These calculated values have been blurred a little, so none is exact

## α-Al2O3, C at the O position paired with Ca at the Al position
approximate HSE06 results
remark: the host may rearrange around C_O–Ca_Al(+3); C_O(+4) may not be converged
pairing energy for (C_O–Ca_Al)³⁺ formed from C_O⁴⁺ + Ca_Al⁻ (> 0 is attractive): 3.19 eV

## monoclinic HfO2 [P2_1/c, monoclinic], W at the Hf position paired with Y at the Hf position
approximate HSE06 results
pairing energy for (W_Hf–Y_Hf)⁰ formed from W_Hf⁺ + Y_Hf⁻ (> 0 is attractive): 0.24 eV